Surrogate-model predictions

SnSe(010) (Cmcm) covered by AlP(110) | ML-estimated r²SCAN+rVV10 | ideal work of separation: 0.42 J m-2
Li2SiO3(100) (lithium metasilicate type)–CuZn(110) interface | ML-estimated r²SCAN+rVV10 (remark: this method failed a lab check: a work of adhesion's change between two substrates) | ideal work of separation: 0.52 J m-2
MoO3(100) covered by AuZn(110) | ML-estimated r²SCAN+rVV10 (remark: this method failed a lab check: work of separation) | ideal work of separation: 0.75 J m-2
Pd5B2(201) covered by Cu(100) | ML-estimated r²SCAN+rVV10 | ideal work of separation: 3.29 J m-2
I41md NbP(001) on I4/mcm Cr5B3(001) | ML-estimated r²SCAN+rVV10 | ideal work of separation: 4.92 J m-2
TiRu(110) covered by Ta2C(01-11) | ML-estimated r²SCAN+rVV10 | ideal work of separation: 4.17 J m-2
Pm-3m TmAu(100) on P6/mmm YSi2(10-10) | ML-estimated r²SCAN+rVV10 | ideal work of separation: 2.64 J m-2
Pnma Ni2Si(101) on P4/mmm PdHg(110) | ML-estimated r²SCAN+rVV10 | ideal work of separation: 2.9 J m-2
P63/mmc YCuO2(11-22) on Pm-3m BaSnO3(110) | ML-estimated r²SCAN+rVV10 | ideal work of separation: 1.92 J m-2
LaYO3(001) covered by BaPbO3(100) | ML-estimated r²SCAN+rVV10 | ideal work of separation: 2.59 J m-2
LaCrO3(100) covered by ZrB2(0001) | ML-estimated r²SCAN+rVV10 (remark: this method failed a lab check: work of separation) | ideal work of separation: 3.46 J m-2
I41/amd ZrSiO4(100) on P-3m1 Nd2O2S(0001) | ML-estimated r²SCAN+rVV10 | ideal work of separation: 1.37 J m-2